Estimated by a model fitted to DFT

α-quartz SiO2, Cu occupying one Si site and a single Al atom replacing Si on neighbouring sites; estimated HSE06; binding energy of the +1 complex 0.94 eV
cubic Y2O3, extra Li atom between lattice sites with the As-on-O substitution as its nearest neighbour; estimated HSE06; energy gain upon As_O(+2) + Li_i(+1) → As_O–Li_i(+3) -0.18 eV
Si2N2O [Cmc21], empty N lattice site directly beside interstitial H; ML-predicted HSE06; binding energy for v_N(-1) + H_i(-1) → v_N–H_i(-2) 0.38 eV
wurtzite GaN, interstitial Ga next to interstitial Li; ML-estimated HSE06; reaction energy gain for Ga_i(+1) + Li_i(+1) → Ga_i–Li_i(+2) -0.11 eV